Surrogate-model predictions

ML-estimated r2SCAN+rVV10 gives a TbHg(110) (Pm-3m)/MoO2(100) (P21/c) stack a work per unit area to separate the interface into two free surfaces of 2.58 J/m2. ML-estimated r2SCAN+rVV10 gives a TaS2(0001) (P63/mmc)/OsP2(010) (Pnnm) stack (remark: this method failed a lab check: work of separation) a work per unit area to separate the interface into two free surfaces of 0.94 J/m2. ML-estimated r2SCAN+rVV10 gives a Zn(0001) (P63/mmc)/HoRh(111) (Pm-3m) stack a work per unit area to separate the interface into two free surfaces of 2.77 J/m2. ML-estimated r2SCAN+rVV10 gives Fm-3m Co2FeAl(110) on P63/mmc Er(10-10) a work per unit area to separate the interface into two free surfaces of 3.41 J/m2. ML-estimated r2SCAN+rVV10 gives a BaNbO3(110) (Pm-3m)/V3S(110) (I-42m) stack a work per unit area to separate the interface into two free surfaces of 1.71 J/m2. ML-estimated r2SCAN+rVV10 predicts that a BeO2H2(001) (P212121)/ZnO2H2(101) (P212121) stack has a work per unit area to separate the interface into two free surfaces of 0.88 J/m2. ML-estimated r2SCAN+rVV10 gives a Ni2B(110) (I4/mcm)/SrMg2Sb2(0001) (P-3m1) stack (remark: this method failed a lab check: work of separation) a work per unit area to separate the interface into two free surfaces of 2.46 J/m2. ML-estimated r2SCAN+rVV10 predicts that a La2O2S(01-11) (P-3m1)/CaBr2(110) (Pnnm) stack has a work per unit area to separate the interface into two free surfaces of 0.39 J/m2.